Machine-learning estimates, not calculations

Fm-3m Fe3Al(100) on I4/mmm MoSi2(101) | estimated r2SCAN+rVV10 | work of separation per unit area: 4.2 J/m2
cubic LaPd3(110) on top of rutile-type IrO2(110) | estimated r2SCAN+rVV10 | work of separation per unit area: 2.9 J/m2
Pm-3m NdCd(111) on P-3m1 Ge2As2Te5(0001) | estimated r2SCAN+rVV10 (remark: this method failed a lab check: work of separation) | work of separation per unit area: 2 J/m2
I4/mcm Co2B(211) on P63/mmc CuS(0001) | estimated r2SCAN+rVV10 | work of separation per unit area: 2.5 J/m2